formula	symmetry	system	functional	surface energy σ [J/m^2]
Y12Zn6Pb intermetallic	#204	(211) surface plane	ML-DFT (r2SCAN)	1.18
Ti6AuP (titanium gold phosphide)	#200	(312) surface plane	ML-DFT (PBEsol)	2.30
Ho2W3S12 (holmium tungsten sulfide)	#167	(01-12) surface plane	ML-DFT (r2SCAN)	0.20
Sr3Au2Al7 intermetallic	#166	(10-110) surface plane	ML-DFT (r2SCAN)	0.90